Machine-learning estimates for materials that may not exist (not calculations):

ML-DFT-r2SCAN gives tetragonal La2Rh3AuGe4 (#115) a mean imaginary part of the interband dielectric function from 800 to 2500 nm of 38.